Compound; Symmetry; Theory; Elastic shear modulus [GPa]
Hf₂Ca₃Au₄; C2/m, monoclinic; ML-DFT-r2SCAN; 24.3
FeHfGa; P6₃/mmc, hexagonal; ML-DFT-r2SCAN; 69
LaCuGaGe2; I-4m2; ML-DFT-r2SCAN; 23.9
AlInGa₂S₆; P321, trigonal; ML-r2SCAN+rVV10; 25.2